These notes report only estimates from a machine-learned model of what the named methods would give, not calculations or measurements. Some random noise has been added.

ML-estimated r2SCAN puts the energy of segregation (dopant at the optimal interface site minus dopant in the semiconductor) for an interface between VSn2 (relaxed from COD 1528218) and Ge(111) containing the Sn-on-Ge substitution (remark: an idealized interface) at -0.18 eV.
For a single Sc interstitial at the boundary between SiGe(001) and a film of Re (remark: an idealized interface), the ML-estimated r2SCAN solute segregation energy (energy with the dopant at its preferred interface site less that with it in the semiconductor) is -2.7 eV.
ML-estimated r2SCAN predicts the dopant segregation energy (best interface site relative to the semiconductor interior, negative if the interface is preferred) for substitutional Be on the Ge site at an interface site in the Be (hcp)/Ge(110) stack (remark: an idealized interface) to be -1.2 eV.
The ML-estimated r2SCAN value of the segregation energy per atom (most stable interface position minus a position inside the semiconductor) for the Y (hcp)/Ge(111) heterointerface hosting the Sc interstitial (remark: an idealized interface) is -3.4 eV.
The ML-estimated r2SCAN segregation energy per atom (most stable interface position minus a position inside the semiconductor) for a single In atom replacing Si in the interfacial region of V3Pd (relaxed from COD 1523039)/Si(110) (remark: an idealized interface) is -1.67 eV.
We report the ML-estimated r2SCAN segregation energy (energy change on moving the dopant from inside the semiconductor to its most stable interface site) for a single S atom replacing Si at the ScGa3 (relaxed from COD 1523115)/Si(110) interface (remark: an idealized interface) as -2.2 eV.
The ML-estimated r2SCAN value of the interfacial segregation energy (energy at the preferred interface site, taking the semiconductor interior as zero) for the amorphous La0.6Al0.4O1.5/Ge(001) interface with Bi on a host lattice site (remark: an idealized interface; a learned potential made the glass) is -0.6 eV.
What does ML-estimated r2SCAN give for the energy of segregation (dopant at the optimal interface site minus dopant in the semiconductor) of interstitial H at the interface between Y2In and Si(111) (remark: an idealized interface)? about -1.3 eV.
The ML-estimated r2SCAN segregation energy (final minus initial energy as the dopant leaves the semiconductor interior for the best interface site) for one Mg atom in place of a host Si atom at the interface of Er (hcp) on SiGe(001) (remark: an idealized interface) is about -2.2 eV.
What does ML-estimated r2SCAN give for the solute segregation energy (energy with the dopant at its preferred interface site less that with it in the semiconductor) of Sb at a site normally held by Si at the SiGe(001) face beneath a layer of Sc3Si5 (remark: an idealized interface)? about -1.4 eV.
The ML-estimated r2SCAN value of the segregation energy (final minus initial energy as the dopant leaves the semiconductor interior for the best interface site) for an interstitial Al atom at the interface of ZrSi on Ge(001) (remark: an idealized interface) is -2.94 eV.
We consider the Zn_Si substitutional defect at the junction of TiCu and Si(001) (remark: an idealized interface), for which the ML-estimated r2SCAN best-site segregation energy is -1.96 eV.
We consider the Au2Ga/Si(001) interface with Ge on the Si sublattice (remark: an idealized interface), for which the ML-estimated r2SCAN interface segregation energy (referenced to the dopant inside the semiconductor, negative if the best interface site attracts it) is 0.04 eV.
System: substitutional Ga at the buried interface of Zr3In-covered Si(001) (remark: an idealized interface); functional: ML-estimated r2SCAN; segregation energy: -1.0 eV.
We consider the TaSi2/Ge(111) heterointerface hosting an interstitial W atom (remark: an idealized interface), for which the ML-estimated r2SCAN best-site segregation energy (interface minus semiconductor interior) is -4.0 eV.
The segregation energy per dopant atom that ML-estimated r2SCAN assigns to one Zn atom in an interstitial position at the Ge(110) face beneath a layer of Ni3Si (remark: an idealized interface) is -2.5 eV.
Within the ML-estimated r2SCAN approximation, the dopant segregation energy (positive if the dopant prefers the semiconductor interior to every interface site) for an interstitial Mo atom where Fe3Si (D03) meets SiGe(110) (remark: an idealized interface) takes the value -2.4 eV.
Question: For the vanadium interstitial at the interface of Si(110) with an overlayer of TaRh3 (remark: an idealized interface), what is the interface segregation energy in ML-estimated r2SCAN? Answer: about -2.5 eV.
